Properties predicted by machine learning for materials that may not exist

Ba3In4O9 [R3]
functional: ML-r²SCAN
ε_ion: 20.2

Na3La(BO3)2 [P21/c, #14]
functional: ML-r²SCAN
ε_ion: 7.3

potassium metaborate [R-3c, #167]
functional: ML-r²SCAN
ε_ion: 3.33

Cs3Sb3O6(BO3)2 [P-62m]
functional: ML-r²SCAN
ε_ion: 6.2

Ca2SnF8 [C2/m, #12]
functional: ML-r2SCAN and HSE06
ε_ion: 4.12

Ba2Ca3ZnF12 [P-1]
functional: ML-r²SCAN
ε_ion: 8.3

ZrO3 [Cmcm, #63]
functional: ML-r2SCAN and r2SCAN+rVV10
ε_ion: 9.0

Pb2Cu(PO4)2 [C2/m, #12]
functional: ML-r²SCAN
ε_ion: 12.9

GdBi2O4Br [P4/mmm, #123]
functional: ML-r²SCAN
ε_ion: 20.1

bismuth bromide [C2/m, #12]
functional: ML-r2SCAN and r2SCAN+rVV10
ε_ion: 6.9

ordered Zn0.5Mg0.5S [Pmc21, #26]
functional: ML-r²SCAN
ε_ion: 2.95

GeBiPO5F2 [C2/c, #15]
functional: ML-r²SCAN
ε_ion: 13.5